Estimated by a model fitted to DFT

* NbP(103) [I41md]/TaB(010) [Cmcm] stack: ML-predicted r²SCAN+rVV10 W_sep 4.9 J/m^2
* Fm-3m LaH2(111) on I4/mmm Sr4P2O(110): ML-predicted r²SCAN+rVV10 (remark: this method failed a lab check: work of separation) W_sep 0.4 J/m^2
* As2Se3(010) [P21/c]/GeTe(11-20) [R3m] stack: ML-predicted r²SCAN+rVV10 W_sep 0.4 J/m^2
* Sc2C(01-11) [P-3m1]/LaPb3(111) [Pm-3m] stack: ML-predicted r²SCAN+rVV10 W_sep 1.9 J/m^2
* Cu(111) on Mo-ended Mo2B(001) (CuAl2 structure): ML-predicted r²SCAN+rVV10 (remark: this method has passed no lab check, and failed one on pairs that react) W_sep 4 J/m^2
* Al(100) [Fm-3m]/HfRu(110) [Pm-3m] stack: ML-predicted r²SCAN+rVV10 W_sep 3.5 J/m^2
* Nb5Ge3(110) [I4/mcm]/Mo5Ge3(110) [I4/mcm] stack: ML-predicted r²SCAN+rVV10 W_sep 4.7 J/m^2
* MgPd(110) [Pm-3m]/GaSb(111)A [F-43m] stack: ML-predicted r²SCAN+rVV10 (remark: this method failed a lab check: work of separation) W_sep 1.4 J/m^2
* Cu(111) on top of wurtzite-type GaN(11−20): ML-predicted r²SCAN+rVV10 (remark: this method failed its lab check) W_sep 1.8 J/m^2
* Ag(001) on top of rock salt-type KCl(001): ML-predicted r²SCAN+rVV10 (remark: this method failed a lab check: a work of adhesion's change between two substrates) W_sep 0.4 J/m^2
* Fm-3m Ca(111) on I4/mcm Zr2Ni(110): ML-predicted r²SCAN+rVV10 W_sep 2 J/m^2
* LiTl(110) [Pm-3m]/Zr9S2(001) [I41/amd] stack: ML-predicted r²SCAN+rVV10 W_sep 2.1 J/m^2